- InBaF5 (space group C2/c): ML-r2SCAN bulk modulus 63 GPa
- Cd$_3$MgTe$_4$ (space group P-43m), point defect H$_{i}$, in the growth limit that most favours this defect: ML-r2SCAN+rVV10 with HSE06 band edges (remark: further charges may be stable) defect formation enthalpy with the Fermi energy at midgap 2.05 eV
- single-layer MoS$_2$/Ta(111): ML-r2SCAN+rVV10 W$_{ad}$ (unrelaxed) 2.30 J m-2
- BiRbAg$_2$Te$_3$(111) surface (space group P2$_1$3): ML-r2SCAN+rVV10 surface formation energy 0.36 J m-2
- film of CuAu-type NbIr(110) on orthorhombic antiperovskite Ba$_3$GeO(010): ML-r2SCAN+rVV10 (remark: this method failed a lab check) separation work 1.72 J m-2
- Au$_3$PbSe$_2$O$_2$ (space group P-1), Pb–Au antisite pair, charge: 0: ML-r2SCAN+rVV10 total energy change on exchanging the positions of two nearby atoms 1.16 eV
- MnScC$_2$(100) surface (space group Fd-3m): ML-r2SCAN surface formation energy 1.35 J m-2
- MoB$_3$ (space group Pm-3m): ML-r2SCAN shear modulus 199 GPa